crystal  method  remark  predicted Tauc band gap [eV]
amorphous (SiO2)0.568(B2O3)0.235(GeO2)0.198  ML-r2SCAN with HSE06's shift  a learned potential made the glass; this method failed a lab check  6.50